Estimates, from a fitted model

Each compound, then its ML-estimated band gap E_g [eV]
AgGaCa$_4$S$_6$ 3.01
Pr$_{0.14}$Er$_{0.86}$GdO$_3$ 5.61
PdRb$_2$Se$_{10}$ 1.47
Al$_{0.38}$In$_{0.62}$CuSe$_2$ 1.47
Na$_{0.5}$GePb$_{1.75}$S$_{3.25}$O$_{0.75}$ 2.25
Mn$_2$BiPO$_6$ 3.11
Tl$_2$GeS$_3$ 2.09
Zn$_{0.993}$Hg$_{0.007}$Te 2.17
SnRbAs 0.59
W$_3$Bi$_2$Cs$_4$O$_{14}$ 3.32
Se$_{0.9}$S$_{0.1}$ 1.96
Zn$_3$LaSb$_3$ 0.07
K2Nd1.94Ce0.06Ti3O10 3.33
K$_6$Te$_2$Mo$_4$O$_{21}$ 3.31
Ba$_{0.6}$Ti$_4$Pb$_{1.4}$O$_9$F$_2$ (#12) 3.01
Zn1.5Mn1.5O4 1.83
PdLaBr$_5$ 2.00
Bi$_4$Te$_3$Cl$_6$ 1.05
Ba$_2$InSbSe$_{4.96}$S$_{0.04}$ 1.95
DyCd3As3 0.53
CsCrS$_2$ (#1) 1.49
ZrNaRbO$_3$ 4.95
Ti$_2$Ga$_2$O$_7$ 3.67
Sc$_{0.22}$Ga$_{0.78}$N 3.59